Predictions of a model fitted to DFT for known or invented materials:

ML-r2SCAN predicts that rhombohedral Dy2MgGeO6 (R-3) has a vibrational free energy (200 K) of 55.4 meV/atom.
ML-r2SCAN gives Tm2Lu2SiGeO10 (P21/c) a vibrational free energy (200 K) of 59.7 meV/atom.
ML-r²SCAN+rVV10 gives monoclinic Y4Te5S (Cm) a vibrational free energy (200 K) of -11.0 meV/atom.
ML-r2SCAN predicts that cubic NiIn2 (Fm-3m) has a vibrational free energy (200 K) of -5.4 meV/atom.
ML-r2SCAN gives La3In6Pd2Au (P-3m1) a vibrational free energy (200 K) of -21.7 meV/atom.
ML-r2SCAN predicts that monoclinic CaW8Fe4 (Cm) has a vibrational free energy (200 K) of 9.4 meV/atom.
ML-r2SCAN gives trigonal CdAl (P-3m1) a vibrational free energy (200 K) of -3.7 meV/atom.
ML-r²SCAN+rVV10 predicts that orthorhombic Ba3GeO (Pnma) has a vibrational free energy (200 K) of -17.0 meV/atom.
ML-r2SCAN gives orthorhombic BaPd2Al5 (Immm) a vibrational free energy (200 K) of 15.6 meV/atom.
ML-r2SCAN gives tetragonal AgCu2PS4 (I-42m) a vibrational free energy (200 K) of 16.5 meV/atom.
ML-r2SCAN gives tetragonal Ca2SeO5 (P-42_1c) a vibrational free energy (200 K) of 57.6 meV/atom.
ML-r2SCAN gives cubic SiAl2 (Fm-3m) a vibrational free energy (200 K) of 31.8 meV/atom.
ML-r2SCAN gives BaZn2Sn2 (I4/mmm) a vibrational free energy (200 K) of -19.2 meV/atom.
ML-r2SCAN gives SrAu2(SO4)4 (P2) a vibrational free energy (200 K) of 78.9 meV/atom.
ML-r2SCAN gives Nb4Cu4Cl7F21 (P-1) a vibrational free energy (200 K) of 28.4 meV/atom.
ML-r2SCAN predicts that trigonal SrCa2Al6C6 (P-3m1) has a vibrational free energy (200 K) of 68.0 meV/atom.
ML-r²SCAN+U predicts that rhombohedral FeGaF6 (R-3) has a vibrational free energy (200 K) of 45.3 meV/atom.
ML-r2SCAN predicts that monoclinic Sr2Bi2O2Se3 (C2/m) has a vibrational free energy (200 K) of -0.4 meV/atom.
ML-r2SCAN predicts that Ca2CrRuO6 (P21/c) has a vibrational free energy (200 K) of 57.8 meV/atom.
ML-r²SCAN+U gives monoclinic AgScF5 (C2/c) a vibrational free energy (200 K) of 30.1 meV/atom.
ML-r²SCAN+rVV10 predicts that cubic Cd8Te7O (F-43m) has a vibrational free energy (200 K) of -19.3 meV/atom.
ML-r2SCAN gives orthorhombic BeGa7CuSe3S9 (C222_1) a vibrational free energy (200 K) of 23.4 meV/atom.
ML-r2SCAN gives cubic MoIr3 (Pm-3m) a vibrational free energy (200 K) of 5.7 meV/atom.
ML-r²SCAN+U predicts that orthorhombic Tl2Mg(SeO3)2 (Pbam) has a vibrational free energy (200 K) of 33.0 meV/atom.
ML-r2SCAN gives orthorhombic SrGa4Se7 (Pmn2_1) a vibrational free energy (200 K) of -3.3 meV/atom.
ML-r2SCAN predicts that hexagonal VCo3 (P6_3/mmc) has a vibrational free energy (200 K) of 26.8 meV/atom.
ML-r2SCAN predicts that trigonal MgAl2C2 (P-3m1) has a vibrational free energy (200 K) of 74.8 meV/atom.
ML-r²SCAN+rVV10 predicts that monoclinic GaIrSe3 (C2/m) has a vibrational free energy (200 K) of 9.1 meV/atom.
ML-r2SCAN gives RaSrNBr (R-3m) a vibrational free energy (200 K) of -8.2 meV/atom.
ML-r2SCAN gives trigonal Ba2MgTi6O12N2 (P-3) a vibrational free energy (200 K) of 59.2 meV/atom.
ML-r²SCAN+rVV10 gives Bi2Se2S (P21/m) a vibrational free energy (200 K) of -19.1 meV/atom.
ML-r2SCAN predicts that orthorhombic Ca2OSe (Pnma) has a vibrational free energy (200 K) of 22.7 meV/atom.